Surrogate-model predictions

wurtzite ZnO (P63mc), Mg on Zn's site next to N on O's site
functional: ML-HSE06
remark: shallow levels aren't counted
thermodynamic charge transition level (+3/0) from the valence band: 0.45 eV

3C-SiC, 1NN complex of substitutional Be on the Si site with the F_Si substitutional defect
functional: ML-HSE06
remark: shallow levels aren't counted
transition level above valence band (+1/0): 1.14 eV

w-AlN, complex of Na substituting for Al and Si in place of one Al atom
functional: ML-estimated HSE06
remark: shallow levels aren't counted
transition level above valence band (+1/0): 0.76 eV

hafnon (HfSiO4), P_Si substitution beside F substituting for O
functional: surrogate HSE06
remark: shallow levels aren't counted
ε(+2/0) − E_V: 4.36 eV

Hf0.5Zr0.5O2 in hafnia's polar orthorhombic form, with Hf and Zr in alternate (001) planes, Zr vacancy beside Ag replacing a Zr atom
functional: ML-HSE06
remark: shallow levels aren't counted
-2/-3 charge-state transition energy above the VBM: 1.77 eV

cubic Y2O3 (Ia-3), Cl on O's site next to a vacancy of O
functional: ML-HSE06
remark: shallow levels aren't counted
thermodynamic charge transition level (0/-1) from the valence band: 5.27 eV

beta-Si3N4 (P63/m), Be replacing a Si atom next to a C atom occupying a N site
functional: ML-HSE06
remark: shallow levels aren't counted
transition level above valence band (0/-1): 1.41 eV

β-Ga2O3, Ag on the Ga sublattice adjacent to an empty Ga lattice site
functional: ML-estimated HSE06
remark: shallow levels aren't counted
thermodynamic charge transition level (0/-1) from the valence band: 1.67 eV

sapphire (Al2O3), Hf substituting for Al and W on the Al sublattice on neighbouring sites
functional: estimated HSE06
remark: shallow levels aren't counted
0/-1 thermodynamic level (from VBM): 6.57 eV

cubic diamond (C), S in place of one C atom next to a Ti atom occupying a C site
functional: ML-estimated HSE06
remark: shallow levels aren't counted
transition level above valence band (-1/-2): 5.06 eV

monoclinic HfO2 (P21/c), Mg_Hf-Te_O pair
functional: surrogate HSE06
remark: shallow levels aren't counted
location of ε(0/-2) above the valence band edge: 2.72 eV

SiGe, ordered as zinc blende (the real alloy is random), interstitial Mn and the O_Ge substitutional defect side by side
functional: ML-HSE06
remark: shallow levels aren't counted
transition level above valence band (+1/0): 0.5 eV

alpha-quartz SiO2, first-neighbour pair formed by Ag occupying one Si site and substitutional Re on the Si site
functional: surrogate HSE06
remark: shallow levels aren't counted
transition level above valence band (+1/0): 1.61 eV

Si-I, nearest-neighbor pair of a Mn interstitial and Te substituting for Si
functional: surrogate HSE06
remark: shallow levels aren't counted
+1/0 charge-state transition energy above the VBM: 1.13 eV

hexagonal BN, C_B substitution paired with interstitial Fe
functional: ML-predicted HSE06
remark: shallow levels aren't counted
+1/0 charge-state transition energy above the VBM: 3.25 eV

zinc-blende InP (F-43m), interstitial Na atom in the first coordination shell of a single W atom replacing In
functional: ML-HSE06
remark: shallow levels aren't counted
transition level above valence band (+1/0): 1.27 eV